# Estimates from a network trained on simulations for possibly hypothetical materials (not first-principles results)

Er3GaS6 in Cmc2_1, no. 36 was studied in ML-r²SCAN, where its ε_elec from r2SCAN equals 6.00. K11NaMn4O16 in I-42m was studied in ML-HSE, where its high-frequency dielectric constant ε_∞ equals 2.73. Within ML-r²SCAN, RbNaMgO2 in C2/c, no. 15 is found to have a high-frequency dielectric constant ε_∞ of 2.83. Ra3SbN in P63/mmc was studied in ML-r²SCAN and r²SCAN+rVV10, where its high-frequency dielectric constant ε_∞ equals 8.7. VIn31P32 in P-43m, no. 215 was studied in ML-r²SCAN, where its ε_elec from r2SCAN equals 9.8. Within ML-r²SCANh, CaGa2O4 in P2_1/c, no. 14 is found to have a high-frequency dielectric constant ε_∞ of 3.07. Within ML-r²SCAN, BaPdSc2O6 in C2/m, no. 12 is found to have a high-frequency dielectric constant ε_∞ of 4.68. Within ML-r²SCAN, Tl5ZrF9 in Pmc2_1, no. 26 is found to have an ε_elec from r2SCAN of 3.32. Ni3GeO5 in P-31m, no. 162 was studied in ML-r²SCAN+U, where its high-frequency dielectric constant ε_∞ equals 4.56. RbZn2GaTe4 in I-42m, no. 121 was studied in ML-r²SCAN and r²SCAN+rVV10, where its high-frequency dielectric constant ε_∞ equals 7.24. BaCuSeF in P4/nmm was studied in ML-r²SCAN, where its high-frequency dielectric constant ε_∞ equals 5.46. Within ML-r²SCAN+U and HSE06, MnMoF5 in C2/c, no. 15 is found to have a high-frequency dielectric constant ε_∞ of 2.36. Within ML-r²SCAN, NaZn2GaSe4 in I-42m, no. 121 is found to have an ε_elec from r2SCAN of 5.83. Within ML-r²SCAN, FrAg2PSe4 in I-42m, no. 121 is found to have a high-frequency dielectric constant ε_∞ of 6.21. Sr2PuNbO6 in P6222 was studied in ML-r²SCAN, where its high-frequency dielectric constant ε_∞ equals 5.39. Within ML-HSE06, on the structure from r²SCAN+U, Ba3Mo2O7 in Fmmm, no. 69 is found to have a high-frequency dielectric constant ε_∞ of 5.35. Within ML-r²SCAN, ScZn2FeO5 in I-4, no. 82 is found to have a high-frequency dielectric constant ε_∞ of 4.74. Na3TaSb2F18 in R3c, no. 161 was studied in ML-r²SCAN and HSE06, where its high-frequency dielectric constant ε_∞ equals 1.91. CuBS2 in I-42d, no. 122 was studied in ML-r²SCAN, where its high-frequency dielectric constant ε_∞ equals 7.77. Within ML-r²SCAN+U, Ba21Ra3MoW7O48 in P2_1/c, no. 14 is found to have a high-frequency dielectric constant ε_∞ of 4.15. Within ML-HSE, Fe2GaCl8 in Cm is found to have a high-frequency dielectric constant ε_∞ of 3.29. Within ML-r²SCAN, Zn3ScN3 in P63/mmc is found to have an ε_elec from r2SCAN of 7.95. CrO3 in P2/c, no. 13 was studied in ML-r²SCAN, where its ε_elec from r2SCAN equals 4.12. Al6Tl4Si3Ag2Mo3O24 in Cm, no. 8 was studied in ML-HSE, where its high-frequency dielectric constant ε_∞ equals 3.65.